Crystal & Theory & Remark & Unrelaxed work of adhesion [J/m2] \\
\hline
Cr3Pb on amorphous SiO2 & ML-DFT (r2SCAN) & a learned potential made the glass & 0.1 \\
crystalline Mo3SbN4 electrode on a-HfSiO4 & ML-DFT (r2SCAN) & a learned potential made the glass & 0.9 \\
Ru3Sb electrode on a-SiO2 & ML-DFT (r2SCAN) & a learned potential made the glass & 0.1 \\
crystalline AlN electrode on a-ZrO2, with 4.5 interfacial O atoms per nm² & ML-DFT (r2SCAN) & a learned potential made the glass & 4.6 \\
crystalline Au3Y on amorphous ZrO2 & ML-DFT (r2SCAN) & a learned potential made the glass & 2.3 \\
crystalline Ti3ZrN4 electrode on a-HfO2, with 7 interfacial O atoms per nm² & ML-DFT (r2SCAN) & a learned potential made the glass & 4.6 \\
MoRh electrode on a-Al2O3 & ML-DFT (r2SCAN) & a learned potential made the glass & 1.9 \\
Mo3Be electrode on a-HfO2 & ML-DFT (r2SCAN) & a learned potential made the glass & 2.8 \\